Estimates, from a fitted model

Columns: ML-estimated highest Raman-active frequency [cm-1]; ML-estimated formation enthalpy [eV/at.]; ML-estimated θ_D [K]
RbAlFe2 is 429 0.07 213
BaGaSnH is 1000 -0.54 270
Cs₂MoBr₆ is 251 -1.4 117
Ag₃SbS₄ is 359 -0.17 180
Tb₅B₂Br₉ [P2₁/c] is 532 -1.8 179
Na₃NbSe₄ is 299 -1.1 174
YbTl₆Fe₆I₁₈Br₃ is 224 -0.67 110
AgSnAs is 203 -0.03 179
TiP2Ni [P63/mmc] is 426 -0.9 545
Na₅Li₂EuF₁₀ is 519 -3.3 391
Tb₀.₉₇Dy₀.₀₃InO₃ is 627 -2.9 412
KAg(CP)₂ [P3̄1c] is 1715 0.27 187
Na₂Cu(WO₄)₂ is 953 -2.1 328
Mg₁.₁₇Fe₁.₈₃O₄ is 671 -2.2 620
K3PdPF12 is 794 -2.6 237
Na3GaO2.96Ge0.04 is 683 -1.9 410
Cs₂MnCl₆ [Fm3̄m] is 349 -1.7 141
Be₀.₅Hg₀.₅O is 1005 -1.7 255
Mn₀.₈Ni₀.₂O is 425 -1.9 504
Ag2Te0.99Se0.01 is 164 -0.12 157
Na₆Mn₄W₃S₁₆ is 453 -1.0 215
Rb₃Al₂In₂Sb₅ is 311 -0.41 171
CaAu₂F₈ is 618 -2.0 187
Sr₄RbHC₂O is 1331 -0.9 234
Nd₂Co₅H₂₁ is 2066 -0.17 449
Bi₀.₃₆Sb₁.₆₄Te₃ is 159 -0.13 166
SrCu₃Ir₄O₁₂ is 672 -1.1 387
InSiSe₃ is 535 -0.59 200
CsEuO₂ is 442 -2.7 252
ZnS0.75Mo0.25O4 is 1247 -1.7 390
Na₆Re₂H₆O₅Cl₁₀ is 1867 -1.5 219
In₀.₁₆Al₀.₈₄N is 802 -1.4 760